At the ML-r2SCAN+rVV10 with HSE06 band edges level, Au(111) bonded to KMgF$_3$(110) shows a Schottky barrier to the conduction band of 4.3 eV.
According to ML-r2SCAN with HSE06 band edges, a substitutional Sr impurity at the S site in ZnS (R3m, No. 160) (growth conditions giving the lowest defect formation energy) (remark: further charges may be stable) has a midgap formation energy of 3.5 eV.
According to ML-r2SCAN, the dilute limit of P doping in Sm (Im$\bar{3}$m, No. 229) has an enthalpy of solution from the pure element of -2.2 eV.
At the ML-r2SCAN+rVV10 with HSE06 band edges level, Fm-3m Xe(110) on P-4m2 AlInP2(100) [zincblende (110)], fit 2 shows a VBO (film relative to the substrate) of -2.6 eV.
According to ML-r2SCAN, Zr$_3$Sc$_8$MnBe$_4$Ge$_8$ (Fmmm, No. 69) has an estimated band-gap energy of 0.0 eV.
According to ML-r2SCAN, a (111) slab of BiSc$_3$Se$_6$ (Ia$\bar{3}$, No. 206) has a valence band maximum below the vacuum level of 5.6 eV.
According to ML-r2SCAN with HSE06 band edges, NbN on GaAs(001) (remark: this method failed a lab check) has a Schottky barrier to the conduction band of 0.8 eV.
At the ML-r2SCAN level, Cr$_2$FeCo$_6$Ru$_3$ (P222$_1$, No. 17) shows a ΔE$_f$ of 0.1 eV per atom.
According to ML-r2SCAN with HSE06 band edges, NbS in contact with GaN(0001) (remark: this method failed a lab check) has a Schottky barrier to the conduction band of 0.1 eV.
According to ML-r2SCAN+rVV10, amorphous Ti65Sr18Bi11Al6 oxide (remark: a learned potential made the glass) has an energy of formation from the elements of -3.2 eV per atom.
According to ML-r2SCAN, In$_3$Ni$_2$Ge$_5$Se$_5$ (P2$_1$/c, No. 14) has a shear modulus G of 30 GPa.
According to ML-r2SCAN, the dilute limit of Zn doping in Cu has an enthalpy of solution from the pure element of -0.3 eV.
At the ML-r2SCAN+D3 level, glassy Ge$_{0.74}$Sb$_{0.13}$S$_{0.13}$ (remark: a learned potential made the glass) shows an estimated E$_g$ excluding tail states of 1.2 eV.
At the ML-r2SCAN level, a (001) slab of Li$_2$Nb$_3$O$_3$ (Pmma, No. 51) shows a WF of 2.2 eV.
At the ML-r2SCAN level, amorphous S80Ta14Ti6 oxide (remark: a learned potential made the glass) shows a form. energy of -2.1 eV per atom.
At the ML-HSE06 level, SiMo$_3$O$_8$ (P3m1, No. 156) shows an estimated band-gap energy of 2.0 eV.
At the ML-HSE06 level, a substitutional F impurity at the O site in orthorhombic Ba$_2$In$_2$O$_5$ (remark: further charges may be stable) shows a (+1/0) defect level above the top of the valence band of 2.2 eV.
At the ML-r2SCAN level, PdSe$_2$ (R$\bar{3}$m, No. 166) shows a shear modulus G of 17 GPa.
At the ML-PBEsol level, Cu$_4$Cd$_3$ (I4/mmm, No. 139) shows a ΔE$_f$ of 0.0 eV per atom.
According to ML-r2SCAN+rVV10, ML α-In$_2$Se$_3$ (tetrahedral In down) in contact with MoSi$_2$(110) has a work of adhesion W$_{adh}$ for rigid separation of 1.4 J/m2.
At the ML-HSE06 with spin–orbit coupling level, the Al$_{0.75}$Ga$_{0.25}$P–GaSb heterointerface, (110) orientation, at the in-plane lattice constant of GaAs (remark: this method failed a lab check) shows a VBO (first layer relative to the second layer) of -1.9 eV.
According to ML-r2SCAN+rVV10 with HSE06 band edges, half-Heusler HoNiSb(100) contacted by fcc Cu(111) (remark: this method failed a lab check; 4f levels left out) has a Schottky barrier to the conduction band of 0.2 eV.
According to ML-r2SCAN+rVV10, a (001) slab of FeHf$_8$Te$_6$ (Pmmn, No. 59) has a WF of 3.9 eV.
According to ML-r2SCAN+U, CuCaNi$_2$O$_4$ (C2/m, No. 12) has a ΔE$_f$ of -1.6 eV per atom.
At the ML-r2SCAN with HSE06 band edges level, Ni$_2$Ga$_3$ in contact with AlN(000$\bar{1}$) (remark: this method failed a lab check) shows a Schottky barrier to the conduction band of 2.7 eV.
At the ML-r2SCAN level, the amorphous SiO$_2$/HfO$_2$ interface modified by an oxide layer of 75 at.% Ge and 25 at.% Tc on a cation basis (remark: a learned potential made the glass; this method failed a lab check; the HfO2 is largely crystalline) shows a threshold-voltage change (ΔV$_{TH}$) of -0.18 V.
According to ML-r2SCAN, GaPt$_3$As$_8$ (R$\bar{3}$, No. 148) has an incompressibility of 132 GPa.
According to ML-r2SCAN, Al$_2$GaCu$_4$Ag$_2$ (Pmm2, No. 25) has a ΔE$_f$ of -0.1 eV per atom.
At the ML-r2SCAN+rVV10 level, Ni(111) bonded to BaO-terminated BaZrO$_3$(001) (remark: this method failed a lab check) shows a work of interfacial separation per unit area of 1.0 J/m2.
According to ML-r2SCAN, the HfOs/HfSiO$_4$ interface (remark: a learned potential made the glass; this method failed a lab check) has an EWF of 4.1 eV.
At the ML-r2SCAN level, Ti$_4$Cd$_2$SiRu$_2$Au$_{14}$ (I23, No. 197) shows a ΔE$_f$ of -0.3 eV per atom.
At the ML-r2SCAN+rVV10 level, the (20-1) surface of KPbCl3 (P21/m) shows a specific surface energy of 0.2 J/m2.